{"formula": "Ba2Na4SiWO9", "sg": "Cc, No. 9", "xc": "an ML model of an optimally tuned hybrid with spin-orbit coupling", "predicted energy gap [eV]": 6.31}
{"formula": "AlGaAs2(100) [P-4m2] [zincblende (110)]/yttrium scandate (001) [Pnma]", "xc": "ML-r2SCAN+rVV10 with HSE06 band edges", "valence band offset of the film with respect to the substrate [eV]": 2.85}
{"formula": "CaCo2Sn2", "sg": "I4/m, No. 87", "case": "(110) surface plane", "xc": "ML-DFT-r2SCAN", "electron work function [eV]": 3.08}
{"formula": "Ca2Sc2O5", "sg": "P-1, No. 2", "case": "(01-1) surface plane", "xc": "ML-DFT-r2SCAN", "specific surface energy [J/m²]": 0.99}
{"formula": "CaC2", "sg": "I4/mmm, No. 139", "case": "B-on-C substitution", "xc": "ML-r2SCAN with HSE06 band edges", "remark": "further charges may be stable", "trap level Et − Ev (1+/0) [eV]": 2.57}
{"formula": "NiCr3(OH)6Cl2", "sg": "R-3m, No. 166", "xc": "ML-r2SCAN+U", "hole effective mass mp* [m_0]": 17.5}
{"formula": "Ba2AgAl3", "sg": "P63/mmc, No. 194", "xc": "ML-DFT-r2SCAN", "heat of formation [eV per atom]": -0.25}
{"formula": "K2CeCu2Te4", "sg": "C2/m, No. 12", "xc": "ML-r2SCAN+rVV10", "heat of formation [eV per atom]": -0.99}
{"formula": "Zn3Ge4S2N2O8F24", "sg": "C2/m, No. 12", "xc": "ML-GW (G0W0 from HSE06)", "predicted energy gap [eV]": 7.93}
{"formula": "Ti3MoC3", "sg": "Cmcm", "case": "(110) surface", "xc": "ML-DFT-r2SCAN", "electron work function [eV]": 3.62}
{"formula": "Cs3KCd2O4", "sg": "Cc, No. 9", "case": "(010) surface plane", "xc": "ML-DFT-r2SCAN", "specific surface energy [J/m²]": 0.34}
{"formula": "C30H10O2N10Cl12", "sg": "P-1", "xc": "ML-HSE06+D3", "heat of formation [eV per atom]": 0.03}
{"formula": "Ge", "sg": "P63/mmc", "case": "dilute Sn solute", "xc": "ML-DFT-r2SCAN", "solution enthalpy referenced to the pure solute element [eV]": 0.69}
{"formula": "CrCu4Bi2SbS8", "sg": "Pc, No. 7", "case": "at a temperature of 300 K", "xc": "ML-DFT-r2SCAN", "κ_lat without phonon-isotope scattering [W/m-K]": 1.26}
{"formula": "HgCl2", "sg": "Pa-3, No. 205", "case": "(111) surface plane", "xc": "ML-DFT-r2SCAN", "specific surface energy [J/m²]": 0.09}
{"formula": "lead selenide (111) [Fm-3m]/chromium aluminum carbide (0001) [P63/mmc] interface", "xc": "ML-r2SCAN+rVV10", "remark": "this method failed a lab check", "W_sep [J/m²]": 2.31}
{"formula": "Ti0.49Sn0.27Ba0.16Ta0.08O1.88 glass", "xc": "ML-r2SCAN+rVV10", "remark": "a learned potential made the glass", "energy of formation from the elements [eV per atom]": -2.91}
{"formula": "RbY2Au4", "sg": "I4/mmm, No. 139", "case": "(001) surface plane", "xc": "ML-RPBE", "RPBE adsorption energy of N [eV]": 1.56}
{"formula": "CaHf(PO4)2", "sg": "Fmm2, No. 42", "case": "(001) surface plane", "xc": "ML-DFT-r2SCAN", "specific surface energy [J/m²]": 0.87}
{"formula": "tantalum(110)/platinum silicide (111) interface", "xc": "ML-r2SCAN+rVV10", "remark": "this method failed a lab check", "W_sep [J/m²]": 4.13}
{"formula": "KPdZrF7", "sg": "Pmma, No. 51", "xc": "ML-DFT-r2SCAN", "remark": "without LO-TO splitting", "ω_max(Γ) [cm⁻¹]": 601}
{"formula": "zinc(0001)/magnesium oxide (001) interface", "xc": "ML-r2SCAN+rVV10 with HSE06 band edges", "barrier height ΦBn [eV]": 3.57}
{"formula": "YPt3 on ZnS(110)", "xc": "ML-r2SCAN with HSE06 band edges", "remark": "this method failed a lab check", "barrier height ΦBn [eV]": 1.43}
{"formula": "SrFe22Ni7Bi2O44", "sg": "Pm, No. 6", "xc": "ML-r2SCAN and HSE06", "total (electronic + ionic) dielectric constant": 18.7}
{"formula": "Sc8Si3Ge3", "sg": "I-43d", "case": "(100) surface", "xc": "ML-DFT-r2SCAN", "specific surface energy [J/m²]": 1.42}
{"formula": "In0.3125Al0.4375Ga0.25N/In0.1875Ga0.8125N on Al0.75Ga0.25N(0001)", "xc": "ML-HSE06 with spin–orbit coupling", "remark": "this method failed a lab check", "valence band offset of the first layer with respect to the second layer [eV]": -0.13}
{"formula": "K2FeBr4", "sg": "P4/ncc", "case": "at 300 K", "xc": "ML-DFT-r2SCAN", "κ_lat without phonon-isotope scattering [W/m-K]": 0.48}
{"formula": "Be3SiO4", "sg": "C222, No. 21", "case": "(311) surface plane", "xc": "ML-DFT-r2SCAN", "E_vac − E_VBM [eV]": 4.90}
{"formula": "Ir5Co", "sg": "Cm, No. 8", "xc": "ML-DFT-HSE06", "predicted energy gap [eV]": 0.00}
{"formula": "Na7TmCrAsPO12", "sg": "P-1, No. 2", "xc": "ML-r2SCAN+U and HSE06", "total (electronic + ionic) dielectric constant": 9.9}
{"formula": "BeZnSi2P4", "sg": "I-4, No. 82", "case": "C-on-P substitution, under the most favorable growth conditions for the defect", "xc": "ML-r2SCAN with HSE06 band edges", "remark": "further charges may be stable", "defect formation energy at mid-gap [eV]": 1.58}
{"formula": "TaNi4Cr3", "sg": "I4/mmm, No. 139", "xc": "ML-DFT-PBEsol", "rigidity modulus [GPa]": 95}